According to ML-r2SCAN+rVV10, amorphous Si48K35Al17 oxide (remark: a learned potential made the glass) has an elastic modulus of 43.0 GPa.